# Properties predicted by machine learning for real and hypothetical materials (not calculations)

[ML-HSE06] BaGe2O8U (#63): predicted band gap Eg = 4.3 eV